Estimates, from a fitted model

Columns: ML-estimated enthalpy of formation from the elements [eV per atom]; ML-estimated bulk modulus K [GPa]; ML-estimated thermal conductivity [W/(m K)]
vanadium carbide V23C6 | -0.32, 210, 26
BCo2N3 (Immm, No. 71) | -0.17, 197, 26
Y5Nb2Sb3O20 | -3.0, 154, 2.9
aluminum zinc platinum sulfide Al2Zn0.95Pt0.05S4 | -1.3, 94, 3.7
manganese carbide Mn2C | -0.11, 177, 14
CsF6Rb2Y | -3.5, 28.9, 1.1
Ag9Hg2KMg2Te9 | -0.36, 40.3, 0.25
potassium sodium oxide K3NaO2 | -1.3, 35.1, 2.1
FeSiAg2S4 | -0.56, 65, 0.78
Br2I19Pd3Rb7 | -0.9, 13.7, 0.54
DyCd3 | -0.33, 63, 35
copper chloride Cu3Cl | -0.29, 67, 24
S4SiY | -1.5, 57, 2.3
F6P2 (R-3c, No. 167) | -2.4, 4.79, 1.7
europium monosilicide (Cmcm, No. 63) | -0.72, 54, 5.0
ClInO | -1.7, 37.2, 6.3
dichlorine trioxide | 0.01, 12.1, 2.4
sodium rhenium nitride Na5ReN4 | -0.39, 43.1, 3.5
BaLi2.3Cd10.7 | -0.21, 43.5, 29
ZnCF3 | -2.0, 59, 1.9
trichloramine | 0.09, 6.8, 1.6
dysprosium hafnium sulfide Dy2Hf2S7 | -2.0, 85, 1.0
nickel sulfide Ni5S4 (P2_1/c, No. 14) | -0.46, 116, 19
copper bismuth selenide CuBiSe2 | -0.31, 49.9, 0.76